These calculated values have been blurred a little, so none is exact

Formula; Symmetry; System; Method; Remark; Result
β-trisilicon tetranitride; -; interstitial Ta diffusion, q = +2, unpaired electrons: 3; approximate DFT-r2SCAN; -; migration energy barrier along the [0 0 1] direction 1.58 eV
Ga2O3; C2/m; F migration by the interstitial mechanism, β-phase, charge -1; approximate DFT-r2SCAN; -; migration energy barrier along the [0 1 0] direction 1.07 eV
monoclinic hafnium dioxide; -; interstitial Mg diffusion, q = +2; approximate DFT-r2SCAN; -; E_mig within the (-1 0 2) plane 2.79 eV
anatase titanium(IV) oxide; -; v_Ti-mediated La_Ti diffusion, q = -5; approximate DFT-r2SCAN; -; migration energy barrier along the [1 0 0] direction 2.29 eV
rutile tin(IV) oxide; -; interstitial Ru diffusion, q = +2; approximate DFT-r2SCAN; "At the highest saddle the closed shell isn't the lowest electronic state; If the spin changes on the way, to 2 unpaired electrons, the barrier in r2SCAN could be as low as 1.88 eV"; three-dimensional migration energy 2.54 eV